ML-DFT-r2SCAN gives the a-SiO₂/a-HfO₂ interface with Ca–V oxide interlayer (cation ratio 50:50) (remark: a learned potential made the glass; this method failed a lab check; the HfO2 is largely crystalline) a ΔVth of -0.46 V.

ML-DFT-r2SCAN gives the a-SiO₂/a-HfO₂ interface with Al–Hg oxide interlayer (cation ratio 50:50) (remark: a learned potential made the glass; this method failed a lab check; the HfO2 is largely crystalline) a ΔVth of -0.46 V.

ML-DFT-r2SCAN predicts that the a-SiO₂/a-HfO₂ interface with In–Ce oxide interlayer (cation ratio 50:50) (remark: a learned potential made the glass; this method failed a lab check; the HfO2 is largely crystalline) has a ΔVth of -0.34 V.

ML-DFT-r2SCAN predicts that the a-SiO₂/a-HfO₂ interface with Mo–Al oxide interlayer (cation ratio 75:25) (remark: a learned potential made the glass; this method failed a lab check; the HfO2 is largely crystalline) has a ΔVth of -0.08 V.

ML-DFT-r2SCAN gives the a-SiO₂/a-HfO₂ interface with Ba–Yb oxide interlayer (cation ratio 50:50) (remark: a learned potential made the glass; this method failed a lab check; the HfO2 is largely crystalline) a ΔVth of -0.92 V.

ML-DFT-r2SCAN predicts that the a-SiO₂/a-HfO₂ interface with Mo–P oxide interlayer (cation ratio 50:50) (remark: a learned potential made the glass; this method failed a lab check; the HfO2 is largely crystalline) has a ΔVth of -0.36 V.

ML-DFT-r2SCAN gives amorphous SiO2/HfO2 with an oxide layer of 75% Sr and 25% Gd (remark: a learned potential made the glass; this method failed a lab check; the HfO2 is largely crystalline) a ΔVth of -1.01 V.

ML-DFT-r2SCAN gives the a-SiO₂/a-HfO₂ interface with Dy–Sr oxide interlayer (cation ratio 75:25) (remark: a learned potential made the glass; this method failed a lab check; the HfO2 is largely crystalline) a ΔVth of -0.62 V.

ML-DFT-r2SCAN gives the a-SiO₂/a-HfO₂ interface with Ga–In oxide interlayer (cation ratio 50:50) (remark: a learned potential made the glass; this method failed a lab check; the HfO2 is largely crystalline) a ΔVth of -0.04 V.

ML-DFT-r2SCAN predicts that an amorphous SiO₂–HfO₂ dielectric stack whose niobium oxide interlayer contains 3.6×10¹⁴ cations per square centimetre (remark: a learned potential made the glass; this method failed a lab check; the HfO2 is largely crystalline) has a ΔVth of -0.24 V.

ML-DFT-r2SCAN gives amorphous SiO2/HfO2 with an oxide layer of 75% B and 25% Be (remark: a learned potential made the glass; this method failed a lab check; the HfO2 is largely crystalline) a ΔVth of -0.05 V.

ML-DFT-r2SCAN gives the a-SiO₂/a-HfO₂ interface with Ca–W oxide interlayer (cation ratio 75:25) (remark: a learned potential made the glass; this method failed a lab check; the HfO2 is largely crystalline) a ΔVth of -0.67 V.

ML-DFT-r2SCAN predicts that the a-SiO₂/a-HfO₂ interface with Dy–Mo oxide interlayer (cation ratio 75:25) (remark: a learned potential made the glass; this method failed a lab check; the HfO2 is largely crystalline) has a ΔVth of -0.29 V.

ML-DFT-r2SCAN gives amorphous SiO2/HfO2 with an oxide layer of 50% Ge and 50% V (remark: a learned potential made the glass; this method failed a lab check; the HfO2 is largely crystalline) a ΔVth of -0.18 V.

ML-DFT-r2SCAN gives the a-SiO₂/a-HfO₂ interface with La–Zr oxide interlayer (cation ratio 50:50, total cation dose 3.6×10¹⁴ cm⁻²) (remark: a learned potential made the glass; this method failed a lab check; the HfO2 is largely crystalline) a ΔVth of -0.40 V.

ML-DFT-r2SCAN gives amorphous SiO2/HfO2 with an oxide layer of 50% Po and 50% Dy (remark: a learned potential made the glass; this method failed a lab check; the HfO2 is largely crystalline) a ΔVth of -0.74 V.

ML-DFT-r2SCAN predicts that the a-SiO₂/a-HfO₂ interface with Ca–P oxide interlayer (cation ratio 75:25) (remark: a learned potential made the glass; this method failed a lab check; the HfO2 is largely crystalline) has a ΔVth of -0.71 V.

ML-DFT-r2SCAN predicts that the a-SiO₂/a-HfO₂ interface with Sm–Ba oxide interlayer (cation ratio 75:25) (remark: a learned potential made the glass; this method failed a lab check; the HfO2 is largely crystalline) has a ΔVth of -0.79 V.

ML-DFT-r2SCAN gives amorphous SiO2/HfO2 with an oxide layer of 75% Pb and 25% C (remark: a learned potential made the glass; this method failed a lab check; the HfO2 is largely crystalline) a ΔVth of -0.89 V.

ML-DFT-r2SCAN predicts that the a-SiO₂/a-HfO₂ interface with Al–Po oxide interlayer (cation ratio 50:50) (remark: a learned potential made the glass; this method failed a lab check; the HfO2 is largely crystalline) has a ΔVth of -0.60 V.

ML-DFT-r2SCAN predicts that the a-SiO₂/a-HfO₂ interface with Dy–Rb oxide interlayer (cation ratio 75:25) (remark: a learned potential made the glass; this method failed a lab check; the HfO2 is largely crystalline) has a ΔVth of -0.80 V.

ML-DFT-r2SCAN predicts that the a-SiO₂/a-HfO₂ interface with Hg–Ga oxide interlayer (cation ratio 50:50) (remark: a learned potential made the glass; this method failed a lab check; the HfO2 is largely crystalline) has a ΔVth of -0.47 V.

ML-DFT-r2SCAN predicts that amorphous SiO2/HfO2 with an oxide layer of 75% Mo and 25% Sc (remark: a learned potential made the glass; this method failed a lab check; the HfO2 is largely crystalline) has a ΔVth of -0.20 V.

ML-DFT-r2SCAN predicts that the a-SiO₂/a-HfO₂ interface with Ta–Dy oxide interlayer (cation ratio 75:25) (remark: a learned potential made the glass; this method failed a lab check; the HfO2 is largely crystalline) has a ΔVth of -0.15 V.

ML-DFT-r2SCAN gives the a-SiO₂/a-HfO₂ interface with B–Nb oxide interlayer (cation ratio 75:25) (remark: a learned potential made the glass; this method failed a lab check; the HfO2 is largely crystalline) a ΔVth of -0.14 V.

ML-DFT-r2SCAN predicts that the a-SiO₂/a-HfO₂ interface with Ba–Sr oxide interlayer (cation ratio 75:25) (remark: a learned potential made the glass; this method failed a lab check; the HfO2 is largely crystalline) has a ΔVth of -1.33 V.

ML-DFT-r2SCAN predicts that the a-SiO₂/a-HfO₂ interface with Ce–Sc oxide interlayer (cation ratio 50:50) (remark: a learned potential made the glass; this method failed a lab check; the HfO2 is largely crystalline) has a ΔVth of -0.38 V.

ML-DFT-r2SCAN gives amorphous SiO2/HfO2 with an oxide layer of 75% Ho and 25% Zr (remark: a learned potential made the glass; this method failed a lab check; the HfO2 is largely crystalline) a ΔVth of -0.28 V.

ML-DFT-r2SCAN gives amorphous SiO2/HfO2 with an oxide layer of 75% Na and 25% V (remark: a learned potential made the glass; this method failed a lab check; the HfO2 is largely crystalline) a ΔVth of -1.34 V.

ML-DFT-r2SCAN predicts that amorphous SiO2/HfO2 with an oxide layer of 75% Pm and 25% Dy (remark: a learned potential made the glass; this method failed a lab check; the HfO2 is largely crystalline) has a ΔVth of -0.51 V.

ML-DFT-r2SCAN gives the a-SiO₂/a-HfO₂ interface with Ho–Lu oxide interlayer (cation ratio 50:50) (remark: a learned potential made the glass; this method failed a lab check; the HfO2 is largely crystalline) a ΔVth of -0.29 V.

ML-DFT-r2SCAN predicts that the a-SiO₂/a-HfO₂ interface with Mg–Tl oxide interlayer (cation ratio 50:50) (remark: a learned potential made the glass; this method failed a lab check; the HfO2 is largely crystalline) has a ΔVth of -0.83 V.